Estimates, from a fitted model

# ML-estimated highest Γ-point phonon frequency [cm⁻¹]; ML-estimated mean atomic volume [Å³]
S6Cl2O11 1165, 18.19
Ca2Ba2CeAl2N6 759, 16.26
BaYb2O4 596, 15.02
La4Mo2Ir2I2O13 857, 16.57
Rb3TaS8 488, 27.2
NiO2B3 1235, 8.60
YN6 2323, 13.94
Sr2Fe0.8Ni0.2TeO6 759, 12.46
K2Pb3Cl8 214, 28.1
K3AlAg3S3F21 788, 15.41
RbLiMoO4 (lithium rubidium molybdate) 934, 17.79
FeRu2O4 652, 10.71
SrP4Pd5O17 1095, 12.90
NaI0.63Cl0.37 163, 29.7
Zr10NiS2N6O8 714, 12.78
Rb2MnCuC6N6 [P21/c] 2015, 17.31
Mn5V4S 396, 12.56
Sr2Fe0.32Ni0.68TeO6 754, 12.43
HgC 1123, 17.91
Sr0.25Eu0.75Fe2Ge2 289, 17.91
SiClN 1026, 17.68
Fe8Si11 470, 12.15
AsO (arsenic monoxide) 715, 17.43
Na3SmCl6 [R-3] 263, 26.6
SbBiNi2O6 [R3, rhombohedral] 685, 11.64
WSe1.92S0.08 355, 20.2
Li2H6C4S2O7F6 2963, 11.53
Pb0.4Sn0.4In0.2Se0.18Te0.82 87.7, 31.6
Mn0.48Zn1.52Se3 267, 23.6
Tb2Te3 161, 30.9
KCaSb 204, 36.6
GaAsS3 [C2/m, monoclinic] 430, 23.2